Surrogate-model predictions

zinc-blende CdTe (F-43m), extra Li atom between lattice sites in the first coordination shell of substitutional Ge on the Cd site by surrogate HSE06 (remark: shallow levels aren't counted) → thermodynamic +3/+1 level above the valence band 0.44 eV
diamond, nearest-neighbor pair of a fluorine interstitial and tin on the carbon site by ML-HSE06 (remark: shallow levels aren't counted) → ε(0/-1) above the valence band maximum 1 eV